Surrogate-model predictions

| crystal | symmetry | case | method | remark | result |
|---|---|---|---|---|---|
| AlAs | F-43m | migration of interstitial phosphorus, zinc-blende, charge 0 | ML-HSE06 | - | migration barrier 0.97 eV |
| alpha-Al2O3 | R-3c | substitutional Sn on the Al sublattice paired with an Al atom at an interstitial site | ML-HSE06 | - | reaction energy gain for Sn_Al(-1) + Al_i(+1) → Sn_Al–Al_i(0) 2.11 eV |
| Cu2O | Pn-3m | Pt migration by the interstitial mechanism, cuprite, charge 0 | ML-HSE06 | - | rate-limiting migration barrier 0.8 eV |
| wurtzite AlN | - | nearest-neighbour pair of Be occupying one Al site and a single Fe atom replacing Al | ML-HSE06 | - | binding energy (positive if they attract) (Fermi level at the valence band's top) 0.14 eV |
| zincite (ZnO) | - | As substituting for O next to N replacing an O atom | ML-HSE06 | shallow levels aren't counted | 0/-1 level, VBM-referenced 2.02 eV |
| rutile TiO2 | - | Nb at a site normally held by Ti adjacent to the Te_O substitutional defect | ML-predicted HSE06 | - | neutral-state association energy 0.09 eV |
| GaAs | - | Li_Ga + V_Ga complex carrying total charge -5, zinc-blende | ML-r2SCAN | - | hopping barrier for long-range diffusion 1.79 eV |
| diamond | - | Al_C-Cu_i complex | ML-HSE06 | - | neutral-state association energy 4.29 eV |